| compound | theory | interface energy E_int [J/m^2] |
|---|---|---|
| Ni3Ge contact to ZnS(110) | ML-r²SCAN | 1.4 |
| Sc contact to GaN(10-10) | ML-r²SCAN | -4.5 |
| PtSi contact to CdS(000-1) | ML-r²SCAN | 0.9 |
| ScRe2 contact to N-terminated diamond(111) | ML-r²SCAN | 3.6 |
| Ti5Si3 contact to GaN(0001) | ML-r²SCAN | 0.4 |
| NiP contact to Ge(111) | ML-r²SCAN | 1.0 |
| Rh2Sn on InGaAs2(001) | ML-r²SCAN | 0.6 |
| Zr2Si contact to ZnS(110) | ML-r²SCAN | 0.1 |
| YGa contact to ZnTe(110) | ML-r²SCAN | -0.6 |
| Zr2Ga contact to AlGaAs2(001) | ML-r²SCAN | -0.1 |
| Hf5Si3 contact to Si(100), with Ge segregated at the interface | ML-r²SCAN | 1.0 |
| YRh2 on InP(110) | ML-r²SCAN | -0.2 |